Neural-network predictions for materials that may not exist (not calculations)

Task: estimate the ML-r²SCAN+rVV10 with HSE06 band edges result for a Zn(0001) coating on ZnF2(100).
Answer: Schottky barrier to the conduction band 0.43 eV

Task: estimate the ML-r²SCAN+rVV10 with HSE06 band edges result for Cu3Au(111) on LaScO3(100) (orthorhombic perovskite structure).
Answer: Schottky barrier to the conduction band 2.62 eV